| crystal | theory | remark | predicted Tauc band gap [eV] |
|---|---|---|---|
| amorphous lanthanum hafnium yttrium titanium oxide (Hf/(La+Hf+Y+Ti) = 0.26, Y/(La+Hf+Y+Ti) = 0.24, Ti/(La+Hf+Y+Ti) = 0.22) | ML-r2SCAN with HSE06's shift | a learned potential made the glass; this method failed a lab check | 4.60 |
| amorphous Ni67Mg28Ti5 oxide | ML-r2SCAN with HSE06's shift | a learned potential made the glass; this method failed a lab check | 4.05 |
| amorphous lanthanum titanium niobium germanium oxide (Ti/(La+Ti+Nb+Ge) = 0.16, Nb/(La+Ti+Nb+Ge) = 0.13, Ge/(La+Ti+Nb+Ge) = 0.1) | ML-r2SCAN with HSE06's shift | a learned potential made the glass; this method failed a lab check | 4.70 |
| amorphous SiPAlYON (27.2 at.% Si, 3.5 at.% P, 3.2 at.% Al, 1.4 at.% Y, 53.7 at.% O and 11 at.% N) | ML-r2SCAN with HSE06's shift | a learned potential made the glass; this method failed a lab check | 5.81 |
| amorphous SiHfON (28.1 at.% Si, 10.4 at.% Hf, 30.8 at.% O and 30.8 at.% N) | ML-r2SCAN with HSE06's shift | a learned potential made the glass; this method failed a lab check | 4.12 |
| amorphous aluminum zirconium titanium oxide (Zr/(Al+Zr+Ti) = 0.18, Ti/(Al+Zr+Ti) = 0.1) | ML-r2SCAN with HSE06's shift | a learned potential made the glass; this method failed a lab check | 4.43 |
| amorphous hafnium magnesium silicon zirconium oxide (Mg/(Hf+Mg+Si+Zr) = 0.16, Si/(Hf+Mg+Si+Zr) = 0.14, Zr/(Hf+Mg+Si+Zr) = 0.1) | ML-r2SCAN with HSE06's shift | a learned potential made the glass; this method failed a lab check | 5.56 |
| amorphous yttrium lead titanium oxide (Pb/(Y+Pb+Ti) = 0.3, Ti/(Y+Pb+Ti) = 0.04) | ML-r2SCAN with HSE06's shift | a learned potential made the glass; this method failed a lab check | 3.18 |
| amorphous Se-In-S (11 at.% In and 10 at.% S, balance Se) | ML-r2SCAN with HSE06's shift | a learned potential made the glass; this method failed a lab check | 1.33 |
| amorphous Si83Al10Ge7 oxynitride with 90% N | ML-r2SCAN with HSE06's shift | a learned potential made the glass; this method failed a lab check | 4.37 |
| amorphous indium tungsten gallium silicon oxide (W/(In+W+Ga+Si) = 0.18, Ga/(In+W+Ga+Si) = 0.14, Si/(In+W+Ga+Si) = 0.05) | ML-r2SCAN with HSE06's shift | a learned potential made the glass; this method failed a lab check | 3.42 |
| amorphous titanium zinc aluminum oxide (Ti₀.₇₉Zn₀.₁₇Al₀.₀₄O₁.₈₁) | ML-r2SCAN with HSE06's shift | a learned potential made the glass; this method failed a lab check | 4.04 |
| amorphous Hf75Mg20Y5 oxide | ML-r2SCAN with HSE06's shift | a learned potential made the glass; this method failed a lab check | 5.56 |
| amorphous Se-Zr-As (12 at.% Zr and 12 at.% As, balance Se) | ML-r2SCAN with HSE06's shift | a learned potential made the glass; this method failed a lab check | 1.49 |
| amorphous silicon calcium aluminum oxide (Ca/(Si+Ca+Al) = 0.25, Al/(Si+Ca+Al) = 0.19) | ML-r2SCAN with HSE06's shift | a learned potential made the glass; this method failed a lab check | 6.61 |
| amorphous yttrium hafnium titanium oxide (Hf/(Y+Hf+Ti) = 0.22, Ti/(Y+Hf+Ti) = 0.18) | ML-r2SCAN with HSE06's shift | a learned potential made the glass; this method failed a lab check | 4.55 |